K2Li8ZrAl4Mo6 in Pm
functional: ML-r²SCAN
plasma frequency: 2.54 eV

amorphous Ge24As22Te54
functional: ML-r2SCAN+rVV10
remark: a learned potential made the glass
density: 5.28 g/cm³

Cu6Fe5 in I4/mmm
functional: ML-r²SCAN
estimated band gap: 0.00 eV

Rh3Ti gate electrode on amorphous HfO2, with 2 interfacial O atoms per nm²
functional: ML-r²SCAN
remark: a learned potential made the glass
unrelaxed work of separation: 2.97 J/m²

Ta3B4 on BP(001)
functional: ML-r2SCAN with HSE06 band edges
remark: this method failed a lab check
electron barrier: 1.22 eV

trigonal HfTe2(0001) deposited on W(100) (Im-3m), lattice match 4
functional: ML-r2SCAN+rVV10
remark: this method failed a lab check
work of separation: 1.72 J/m²

LiAg5Br8 in I-4
functional: ML-r2SCAN+rVV10
estimated band gap: 0.00 eV

Cs2GeO3 in P2_1/c
functional: ML-r²SCAN
electron effective mass: 0.42 electron masses

W3Si2S13 in P31m
functional: ML-r2SCAN+U
electronic permittivity: 6.87

Ba2Ta2Ti2O11 in Pmmn
functional: ML-r2SCANh
remark: without LO-TO splitting
highest zone-center phonon: 912 cm⁻¹

amorphous Si0.7Sc0.3O1.13N0.48/4H-SiC interface
functional: ML-r2SCAN with hybrid band edges
remark: a learned potential made the glass; this method failed a lab check
electron barrier: 1.83 eV

ordered Mg0.5Zn0.5Te in I-42d
functional: ML-r2SCAN+rVV10
estimated band gap: 2.40 eV

MgCdHgSe3 in P2_1, (012) facet, from the bulk band edges
functional: ML-r2SCAN+rVV10
ionization energy: 6.09 eV

Ga in an hcp Co matrix (T = 800 K)
functional: ML-r²SCAN
free energy of segregation to grain boundaries: -0.17 eV

Ba2Pd4Ge3Bi in P-4m2, (001) surface
functional: ML-r²SCAN
work function: 2.86 eV

ZrMg3N in Cmcm, (011) facet
functional: ML-r²SCAN
work function: 3.61 eV

non-crystalline (SnO$_2$)$_{0.743}$(Ga$_2$O$_3$)$_{0.093}$(WO$_3$)$_{0.164}$
functional: ML-r2SCAN with HSE06's shift
remark: a learned potential made the glass; this method failed a lab check
estimated Tauc gap: 3.17 eV

Ni13In3 in P4/mmm, (111) facet
functional: ML-r²SCAN
surface energy: 1.70 J/m²

B3SF5 in Pm
functional: ML-r2SCAN+U
estimated band gap: 4.07 eV

amorphous Si49Al44B7 oxide
functional: ML-r2SCAN with HSE06's shift
remark: a learned potential made the glass; this method failed a lab check
estimated Tauc gap: 6.45 eV

amorphous silicon aluminum yttrium oxynitride (Al/(Si+Al+Y) = 0.3, Y/(Si+Al+Y) = 0.06, N/(N+O) = 0.06)
functional: ML-r²SCAN
remark: a learned potential made the glass
formation energy: -2.88 eV/atom

TcSn9O20 in C2/m
functional: ML-r²SCAN
static dielectric constant: 12.6

In17Al18BiP36 in Pm
functional: ML-HSE06, on the structure from r2SCANh
electronic permittivity in HSE06: 8.6

Ti3Pt gate electrode on amorphous ZrO2, with 2 interfacial O atoms per nm²
functional: ML-r²SCAN
remark: a learned potential made the glass; this method failed a lab check
effective work function: 3.71 eV

PdGaTaO6 in P4_2nm
functional: ML-r²SCAN
remark: without LO-TO splitting
highest zone-center phonon: 821 cm⁻¹

interface of CdZnO (Cd content 25%) with In0.125Al0.5625Ga0.3125N, coherently strained to (0001)-oriented ZnO
functional: ML-HSE06 + spin-orbit coupling
remark: this method failed a lab check
electron barrier from the first layer into the second: 1.15 eV

β-Al0.75Ga1.25O3/β-Al1.5In0.5O3 on β-Ga2O3(−201)
functional: an ML model of a dielectric-dependent hybrid + spin-orbit coupling
remark: this method failed a lab check
electron barrier from the first layer into the second: 0.43 eV

Ca2SiTe2PtO10 in C2/c
functional: ML-r2SCAN+rVV10
remark: without LO-TO splitting
highest zone-center phonon: 911 cm⁻¹

film of cubic Ag(111) on tetragonal BaWO4(001)
functional: ML-r2SCAN+rVV10 with HSE06 band edges
remark: this method failed a lab check
electron barrier: 1.88 eV

Ba3NbIn2N2 in P3m1
functional: ML-GGA-PBEsol
estimated band gap: 0.00 eV

CaNi2As2 in P4/nmm, (001) facet
functional: ML-RPBE
adsorption energy of CO by RPBE: -0.85 eV

amorphous Hf49Co36Mg15 oxide
functional: ML-r2SCAN with HSE06's shift
remark: a learned potential made the glass; this method failed a lab check
estimated Tauc gap: 4.28 eV